Estimated by a model fitted to DFT

ML-HSE06 run on diamond (C), P_C-In_C associate (remark: shallow levels aren't counted) finished: trap depth Ec − Et (2+/+) = 5.02 eV
ML-estimated HSE06 run on monoclinic ordered Hf0.5Zr0.5O2 [Pc], B_Hf-Al_Zr associate, an ordered alloy (remark: shallow levels aren't counted) finished: trap depth Ec − Et (2−/4−) = 0.2 eV
ML-HSE06 run on monoclinic Ga2O3, K_i-Re_Ga associate (remark: shallow levels aren't counted) finished: trap depth Ec − Et (3+/2+) = 2.06 eV
ML-predicted HSE06 run on baddeleyite-type HfO2, Ta_Hf-Fe_Hf associate (remark: shallow levels aren't counted) finished: trap depth Ec − Et (0/−) = 2.61 eV
ML-estimated HSE06 run on 4H-SiC [P6_3mc], Ti_Si-Sn_Si associate (remark: shallow levels aren't counted) finished: trap depth Ec − Et (0/−) = 0.12 eV
estimated HSE06 run on cubic BN [F-43m], P_N-C_B associate (remark: shallow levels aren't counted) finished: trap depth Ec − Et (+/−) = 1.08 eV